Estimates for ideal, clean interfaces

Crystal	Method	Remark	Work of separation [J/m²]
cubic Si(111) covered by hexagonal WN(0001)	ML-estimated r²SCAN+rVV10	this method failed a lab check: work of separation	4.05
Ca(111) on WSi2(101) (molybdenum disilicide structure)	ML-estimated r²SCAN+rVV10	this method has passed no lab check, and failed one on pairs that react	2.49
C2/m CuAl(11-2) on Pm-3n V3Sn(110)	ML-estimated r²SCAN+rVV10	-	4.44
cubic Ba3SnO(110) covered by tetragonal TiAl3(112)	ML-estimated r²SCAN+rVV10	-	0.91
TiSi2(001) (Cmcm) covered by hexagonal Tc(10-10)	ML-estimated r²SCAN+rVV10	-	4.57
Fm-3m HgPo(100) on Fm-3m Li3Sb(100)	ML-estimated r²SCAN+rVV10	this method failed a lab check: work of separation	1.27
cubic AuZn(110) covered by tetragonal Ta2B(101)	ML-estimated r²SCAN+rVV10	-	3.4
defect chalcopyrite ZnIn2Se4(100) covered by AlB2-type YSi2(10-10)	ML-estimated r²SCAN+rVV10	this method failed a lab check: work of separation	0.7
I41/amd YSi2(001) on Fm-3m Rh(110)	ML-estimated r²SCAN+rVV10	-	5.03
Pm-3m TiIr3(110) on P42/mnm RuO2(100)	ML-estimated r²SCAN+rVV10	-	3.42
AlB2-type YSi2(10-10) covered by CsCl-type NdCd(110)	ML-estimated r²SCAN+rVV10	-	1.93
cubic BaMoO3(110) covered by orthorhombic SrRuO3(010)	ML-estimated r²SCAN+rVV10	-	1.45
P63/mmc Ti(10-11) on P63/mmc Os(0001)	ML-estimated r²SCAN+rVV10	-	5.91
Im-3m Na(110) on P42/mnm MgF2(110)	ML-estimated r²SCAN+rVV10	this method failed a lab check: work of separation	0.57
hexagonal ZrNi3(0001) covered by CaCu5-type ThIr5(0001)	ML-estimated r²SCAN+rVV10	-	5.4
film of Be(0001) on KMgF3(110) (cubic perovskite structure)	ML-estimated r²SCAN+rVV10	this method failed a lab check: a work of adhesion's change between two substrates	0.55
film of Ta(110) on Zr-terminated ZrB2(0001) (aluminium diboride structure)	ML-estimated r²SCAN+rVV10	this method has passed no lab check, and failed one on pairs that react	4.6
orthorhombic InS(100) covered by fcc Al(100)	ML-estimated r²SCAN+rVV10	this method failed a lab check: work of separation	0.64
tetragonal NaMgAs(101) covered by bcc K(100)	ML-estimated r²SCAN+rVV10	this method failed a lab check: work of separation	0.39
monoclinic NdSe2(100) covered by tetragonal CuAu(001)	ML-estimated r²SCAN+rVV10	this method failed a lab check: work of separation	1.68
cubic NbO(100) covered by tetragonal YB4(110)	ML-estimated r²SCAN+rVV10	-	3.73
tetragonal FePt(100) covered by C49 ZrSi2(001)	ML-estimated r²SCAN+rVV10	-	3.72
orthorhombic Sr2Si(001) covered by α-CdP2(100)	ML-estimated r²SCAN+rVV10	-	1.14
Mg(0001) on La2SiO5(100) (X1 oxyorthosilicate structure)	ML-estimated r²SCAN+rVV10	this method failed a lab check: a work of adhesion's change between two substrates	0.86
hexagonal TaSi2(10-11) covered by hexagonal Tc(0001)	ML-estimated r²SCAN+rVV10	-	4.33
α-Ti3SiC2(0001) covered by orthorhombic Mo2C(010)	ML-estimated r²SCAN+rVV10	-	4.75
cubic SrO(100) covered by WC-type MoP(10-11)	ML-estimated r²SCAN+rVV10	this method failed a lab check: work of separation	1.01
rhombohedral CaPtF6(11-20) covered by cubic TiC(100)	ML-estimated r²SCAN+rVV10	this method failed a lab check: work of separation	1.61
fcc Ag(111) covered by hexagonal LaZn5(0001)	ML-estimated r²SCAN+rVV10	-	2.25
hexagonal NiSb(10-10) covered by tetragonal Ir3Si(110)	ML-estimated r²SCAN+rVV10	-	3.12
CsCl-type PrHg(111) covered by hexagonal La10Si8O3(10-10)	ML-estimated r²SCAN+rVV10	-	1.74
I-42d ZnGeP2(100) on Fd-3m La2Sn2O7(100)	ML-estimated r²SCAN+rVV10	-	2.85